# Output of a DFT surrogate

| compound | symmetry | system | method | remark | result |
|---|---|---|---|---|---|
| K₂BaGe₂O₆ | C222₁, #20 | - | ML-r²SCAN | - | hole mass (along c) 5.7 m_e |
| Mn₄Ga₇CuAg₂Pd₁₄ | P1, #1 | - | ML-r²SCAN | - | largest spin moment within a sphere 4.19 μB |
| EuGd₂Co₄Ge₈ | P4mm, #99 | - | ML-r²SCAN | - | Curie Weiss temperature -1 K |
| LaNiGe₂ | Cmcm, #63 | - | ML-r²SCAN | - | Young's modulus 142 GPa |
| Sr₂AuF₆ | Cmce, #64 | for T = 300 K | ML-r²SCAN | - | heat capacity weighted anharmonic linewidth percent of frequency 3.70 |
| Ti₂In₅/zinc sulfide (110) | - | - | ML-r2SCAN with HSE06 band edges | this method failed a lab check | hole barrier 2.04 eV |
| Ge₁₅H₁₆IBiORu | P1̄, #2 | - | ML-r2SCAN+rVV10 | - | cohesive energy with spin-orbit coupling 3.18 eV/atom |
| Sr₃Y₂Si₂O₁₀ | C2/c, #15 | - | ML-GW (G0W0@r2SCAN) | - | predicted least direct gap 7.44 eV |
| cubic AuZn(110)/1:2 ordered perovskite barium magnesium niobate (011̄1) stack | - | - | ML-r2SCAN+rVV10 | - | shortest distance across 2.00 Å |
| YScNb₃SbS₇ | P6₃/mmc, #194 | - | ML-r²SCAN | - | mean phonon frequency 233 cm-1 |
| Hf₃Ca₄ | I4/mmm, #139 | - | ML-r²SCAN | - | density 5.20 g/cm³ |
| BeGaAlSiS₆ | P2, #3 | - | ML-r²SCAN | - | predicted least direct gap 3.12 eV |
| aluminum antimonide | Cmcm, #63 | - | ML-r2SCAN+rVV10 | - | vibrational free energy (50 K) 29.6 meV/atom |
| ordered Ba₀.₅Sr₀.₅AgTeF | P4mm, #99 | for T = 300 K | ML-r²SCAN | - | tunnelling percent of conductivity 18.6 |
| hafnium germanate | I4̄m2, #119 | - | ML-r²SCAN | - | electron mass (in the ab plane) 0.43 m_e |
| Na₉Mg₂Ga₆Ir₁₁ | P1̄, #2 | - | ML-r²SCAN | - | elastic constant (C66) 33.6 GPa |
| CoAl₂GeO₆ | C2/c, #15 | - | ML-r2SCAN with spin–orbit coupling | - | valence spin splitting coefficient α 0.0000 eV Å |
| RaPdF₆ | R3̄, #148 | - | ML-r²SCAN | - | Young's modulus 56 GPa |
| Cs4U3Pa9O36 | P6/mmm | - | ML-r²SCAN | - | cohesive energy 6.65 eV/atom |
| Sr₃GeSe₄ | Pm, #6 | nitrogen dopant on a selenium site, at the chemical potential limit most favorable to the defect | ML-r2SCAN+rVV10 with HSE06 band edges | further charges may be stable | formation energy with Fermi level at valence band top (charge -1) 2.99 eV |
| Hf₃Zr₃IrPtCu | P6̄, #174 | - | ML-r²SCAN | - | elastic constant (C44) 56.3 GPa |
| Y5SnGa4 | P4/mmm | - | ML-r²SCAN | - | daylight through a 10 nm film 18.1 % |
| Mg₅Tl₂Sn | Immm, #71 | - | ML-r²SCAN | - | absorption of a small sphere in water (400 to 700 nm) 8.54 μm²/μm³ |
| Ca(111) on BaF2(110) (fluorite structure) | - | - | ML-r2SCAN+rVV10 | this method failed a lab check | work of adhesion (at most twice the metal's surface energy) 0.53 J/m² |